Approximate values from a learned model for materials that may not exist (not simulated directly).

formula; symmetry; method; remark; result
Ti2SnO6; #74; ML-r2SCAN+U; without LO-TO splitting; maximum zone-center phonon frequency (no LO-TO splitting) 813 cm^-1
Hf2Pt2GaSb; #122; ML-r2SCAN meta-GGA; -; r2SCAN high-frequency relative permittivity 15.5
GeAuGa(10-10) surface; #189; ML-r2SCAN meta-GGA; -; WF 4.46 eV
amorphous Nb-Ti-Hf-O (cation ratio Nb:Ti:Hf = 37:33:30); -; ML-r2SCAN+rVV10; a learned potential made the glass; modulus of elasticity 106 GPa
cubic TiCoSb(100)/tetragonal K2MgH4(001) interface; -; ML-r2SCAN+rVV10; this method failed a lab check; work of separation (WoS) 0.86 J/m2
amorphous (Lu0.49Al0.3Y0.21)2O3; -; ML-r2SCAN with HSE06's shift; "a learned potential made the glass; this method failed a lab check"; estimated optical band gap (Tauc) 5.35 eV
Rh(001) on V2O5(001) (shcherbinaite structure); -; ML-r2SCAN+rVV10 with HSE06 band edges; -; ΦBn 0.49 eV
cubic Mg2Si(110)/defect chalcopyrite ZnAl2Se4(100) interface; -; ML-r2SCAN+rVV10; this method failed a lab check; work of separation (WoS) 0.75 J/m2